{"compound": "Cs3Na3NbPO8", "space_group": "P21", "method": "ML-r2SCAN", "mh* [m_e]": 20.3}
{"compound": "BaInAs", "space_group": "P3m1", "method": "ML-r2SCAN+rVV10", "mh* [m_e]": 0.33}
{"compound": "Sr4AuAsS2", "space_group": "P-3m1", "method": "ML-r2SCAN", "mh* [m_e]": 1.87}
{"compound": "CsYI4", "space_group": "C2/c", "method": "ML-r2SCAN+rVV10", "mh* [m_e]": 1.72}
{"compound": "BaAg2SiO4", "space_group": "I-42m", "method": "ML-r2SCAN", "mh* [m_e]": 1.18}
{"compound": "LuThO3F", "space_group": "R-3m", "method": "ML-r2SCAN", "mh* [m_e]": 1.72}
{"compound": "Ba2SrCrO6", "space_group": "Fm-3m", "method": "ML-r2SCAN", "mh* [m_e]": 2.61}
{"compound": "C16Tl6O8Hg2", "space_group": "Pca21", "method": "ML-r2SCAN+rVV10", "mh* [m_e]": 1.37}
{"compound": "C9H13NO2S", "space_group": "P21", "method": "ML-r2SCAN+rVV10", "mh* [m_e]": 9.0}
{"compound": "Ca2Mn2CdHgCl12", "space_group": "Imm2", "method": "ML-r2SCAN+U+rVV10", "mh* [m_e]": 6.0}
{"compound": "Cu2Mg3(SeO4)2(OH)6·4H2O", "space_group": "P-1", "method": "ML-r2SCAN", "mh* [m_e]": 25.8}
{"compound": "Li2SrCl4", "space_group": "Imma", "method": "ML-r2SCAN+U", "mh* [m_e]": 2.52}
{"compound": "C13H21NO3", "space_group": "P21", "method": "ML-r2SCAN", "mh* [m_e]": 13.5}
{"compound": "CaMg3I8", "space_group": "R-3m", "method": "ML-r2SCAN+rVV10", "mh* [m_e]": 1.24}
{"compound": "Ag2NiCoF7", "space_group": "Imma", "method": "ML-r2SCAN+U", "mh* [m_e]": 10.7}
{"compound": "Ba8P5At", "space_group": "I-4", "method": "ML-r2SCAN+rVV10", "mh* [m_e]": 1.06}
{"compound": "Ge9H15N3As6S", "space_group": "P-1", "method": "ML-r2SCAN+rVV10", "mh* [m_e]": 1.52}
{"compound": "Tl4Fe2W6S3O36", "space_group": "R-3", "method": "ML-r2SCAN+rVV10", "mh* [m_e]": 10.6}
{"compound": "K3Tl5Br8", "space_group": "R-3m", "method": "ML-r2SCAN+rVV10", "mh* [m_e]": 0.87}
{"compound": "Fr3ScSe3", "space_group": "R-3", "method": "ML-r2SCAN", "mh* [m_e]": 4.8}
{"compound": "NaIn3Al4Se8", "space_group": "P212121", "method": "ML-r2SCAN+rVV10", "mh* [m_e]": 0.91}
{"compound": "Fr2Cs3Rb3Br8", "space_group": "P-3c1", "method": "ML-r2SCAN+rVV10", "mh* [m_e]": 5.7}
{"compound": "C5H14N2O7Se2Ga", "space_group": "P21", "method": "ML-r2SCAN+rVV10", "mh* [m_e]": 9.9}
{"compound": "OsPoO4", "space_group": "I41/amd", "method": "ML-r2SCAN", "mh* [m_e]": 1.12}
{"compound": "Rb2TlCl5", "space_group": "Pnma", "method": "ML-r2SCAN+rVV10", "mh* [m_e]": 5.3}
{"compound": "H6TeO6", "space_group": "Pm-3m", "method": "ML-r2SCAN", "mh* [m_e]": 4.4}
{"compound": "HfCuPS", "space_group": "P3m1", "method": "ML-r2SCAN+rVV10", "mh* [m_e]": 0.47}
{"compound": "Sr2ZrO4", "space_group": "I4/mmm", "method": "ML-r2SCAN", "mh* [m_e]": 1.83}
{"compound": "CsAg2AuS2", "space_group": "Pnma", "method": "ML-r2SCAN+rVV10", "mh* [m_e]": 0.86}
{"compound": "Cs3KRb2Be3Cl12", "space_group": "P21/c", "method": "ML-r2SCAN+rVV10", "mh* [m_e]": 13.6}
{"compound": "LiAgGa2S4", "space_group": "I-4", "method": "ML-r2SCAN", "mh* [m_e]": 1.44}
{"compound": "Na2MnSb4Te4O8", "space_group": "Pnma", "method": "ML-r2SCAN+U", "mh* [m_e]": 2.77}